Within ML-r2SCAN+rVV10, CsRbB2Cl8 (P1) is found to have a m_h* of 11.8 mₑ.
BaZnCl4 (Pnma) was studied in ML-r2SCAN, where its m_h* equals 3.13 mₑ.
Within ML-r2SCAN+rVV10, P4Zn6AgLa3O5 (Pnma) is found to have a m_h* of 0.56 mₑ.
Within ML-r2SCAN, Al4SiAs2Te (I-4) is found to have a m_h* of 0.53 mₑ.
Cs13Ba3Mn2Po4Bi6Au6 (P63/mmc) was studied in ML-r2SCAN+rVV10, where its m_h* equals 2.15 mₑ.
Ba2ZrTe4 (Cc) was studied in ML-r2SCAN+rVV10, where its m_h* equals 0.67 mₑ.
C16H12BClN2 (P2_1) was studied in ML-r2SCAN+rVV10, where its m_h* equals 6.9 mₑ.
Within ML-r2SCAN+rVV10, C8H18N4O4 (P2_1/c) is found to have a m_h* of 9.1 mₑ.
Within ML-r2SCAN, Y2SnMo2C4O12 (C2/c) is found to have a m_h* of 11.3 mₑ.
Within ML-r2SCAN+U, Ba4CaIn2TcO9 (P-1) is found to have a m_h* of 7.8 mₑ.
K2Na3Y5As3H11 (P2_1/c) was studied in ML-r2SCAN, where its m_h* equals 0.58 mₑ.
Ba3Hf2O5S2 (I4/mmm) was studied in ML-r2SCAN, where its m_h* equals 1.14 mₑ.
Within ML-r2SCAN+rVV10, KTlB2Cl8 (R-3) is found to have a m_h* of 5.6 mₑ.
Within ML-r2SCAN+rVV10, La2ThHfO7 (Cmcm) is found to have a m_h* of 2.11 mₑ.
Ga2SiF6 (P4/n) was studied in ML-r2SCAN, where its m_h* equals 2.60 mₑ.
ScCuF4 (C2/m) was studied in ML-r2SCAN+U+rVV10, where its m_h* equals 11.4 mₑ.
KAsSeO6 (P312) was studied in ML-r2SCAN, where its m_h* equals 12.8 mₑ.
Within ML-r2SCAN, LiAuGe2Cl6 (P1) is found to have a m_h* of 2.62 mₑ.
Within ML-r2SCAN+rVV10, As2SeO6 (P2_12_12) is found to have a m_h* of 2.43 mₑ.
Within ML-r2SCAN, NaBAsH (P6_3mc) is found to have a m_h* of 0.62 mₑ.
Within ML-r2SCAN+rVV10, ScNbF7 (P2_1) is found to have a m_h* of 16.9 mₑ.
Rb2Be2S3 (C2/c) was studied in ML-r2SCAN+rVV10, where its m_h* equals 1.96 mₑ.
Yb2O2(SiN2) (P-3m1) was studied in ML-r2SCAN, where its m_h* equals 2.73 mₑ.
ScCrTe3 (Pnma) was studied in ML-r2SCAN+U, where its m_h* equals 0.52 mₑ.